Estimated by a model fitted to DFT

1. monoclinic HfO2, complex of substitutional Ta on the Hf sublattice and a Cu_i interstitial: estimated HSE06 (remark: shallow levels aren't counted) +2/+1 thermodynamic level (from VBM) 4.17 eV